Output of a DFT surrogate for known or invented materials (not calculations)

crystal; symmetry; case; functional; remark; result
P-421m BaS3(100) on Fm-3m YSb(100); -; -; ML-r²SCAN+rVV10; this method failed a lab check; work of separation W_sep 0.82 J/m2
BaZr₀.₇₅Ti₀.₂₅O₃/CaHfO₃ heterojunction, (001) orientation, at the in-plane lattice constant of K₀.₅Ag₀.₅TaO₃; -; -; an ML model of a dielectric-dependent hybrid with spin–orbit coupling; this method failed a lab check; Ev(BaZr₀.₇₅Ti₀.₂₅O₃) - Ev(CaHfO₃) 0.18 eV
Ni2MnGeO6; P63/mcm; -; ML-r²SCAN+U; -; me* 2.75 m0
Fm-3m RbCl(100)/Pnma BaCl₂(100) junction; -; -; ML-r²SCAN+rVV10; this method failed a lab check; work of separation W_sep 0.29 J/m2
Sn₂Hf₃CN; #11; -; ML-r2SCAN meta-GGA; -; predicted band-gap energy 0.00 eV
HfAlB4; Pbam; -; ML-r2SCAN meta-GGA; -; G-modulus 151 GPa
Sr4N2Te; Cmcm; N migration by the vacancy mechanism, charge: -3, path: the easiest; ML-HSE06 on a learned potential's paths; -; barrier height for migration 1.46 eV
copper(II) oxide; #225; (311) surface, from the bulk band edges; ML-HSE06 hybrid DFT; -; ionization energy 6.29 eV
glassy Ga₁₆Ge₃₅Sb₇S₄₂ (at.%); -; -; ML-r²SCAN+D3; a learned potential made the glass; ΔE_form -0.25 eV/atom
amorphous Sb38Zn16S30Se16; -; -; ML-r²SCAN with HSE06's shift; "a learned potential made the glass; this method failed a lab check"; predicted Tauc gap 1.01 eV
glassy Mg₀.₆₇Si₀.₃₃O₁.₀₅N₀.₁₉; -; -; ML-r²SCAN+rVV10; a learned potential made the glass; density 2.90 g/cc
glassy Ga₁₅Sn₇S₇₈ (at.%); -; -; ML-r²SCAN+D3; a learned potential made the glass; ΔE_form -0.23 eV/atom